Estimates from a network trained on simulations for materials that may not exist (not calculations):

ML-r2SCAN run on ScNi2Ga (space group Fm-3m) finished: cohesive energy = 4.60 eV atom⁻¹
ML-r2SCAN run on Hf2CO2 (space group P21/m) finished: cohesive energy = 7.79 eV atom⁻¹
ML-r2SCAN run on ReInN2 (space group Imma) finished: cohesive energy = 4.92 eV atom⁻¹
ML-r2SCAN+rVV10 run on SnHf4Ge4O17 (space group P-3m1) finished: cohesive energy = 6.31 eV atom⁻¹
ML-r2SCAN run on Ir29Co10Al3Mn4Pr3 (space group Pbcm) finished: cohesive energy = 6.21 eV atom⁻¹
ML-r2SCAN+rVV10 run on ReGd4I4 (space group P4/ncc) finished: cohesive energy = 4.52 eV atom⁻¹
ML-r2SCAN run on CoMnY2Ge4 (space group Amm2) finished: cohesive energy = 4.55 eV atom⁻¹
ML-r2SCAN run on SrY4Zn5Ge8Pd (space group Pmm2) finished: cohesive energy = 3.80 eV atom⁻¹
ML-r2SCAN run on MgIrRhZr (space group Pmmm) finished: cohesive energy = 5.84 eV atom⁻¹
ML-r2SCAN run on In3W2Si3 (space group I4cm) finished: cohesive energy = 4.57 eV atom⁻¹
ML-r2SCAN+rVV10 run on CrGaO4F (space group P-3) finished: cohesive energy = 4.80 eV atom⁻¹
ML-r2SCAN run on MgZr3C2 (space group P63/mmc) finished: cohesive energy = 6.36 eV atom⁻¹
ML-r2SCAN run on Cu4In16LaCa3 (space group Pmm2) finished: cohesive energy = 3.00 eV atom⁻¹
ML-r2SCAN run on Ag2CuGaSe4 (space group I-4) finished: cohesive energy = 3.11 eV atom⁻¹
ML-r2SCAN run on Cu2RhBa6 (space group P-62m) finished: cohesive energy = 2.90 eV atom⁻¹
ML-r2SCAN run on Ag6YCaB (space group F-43m) finished: cohesive energy = 3.37 eV atom⁻¹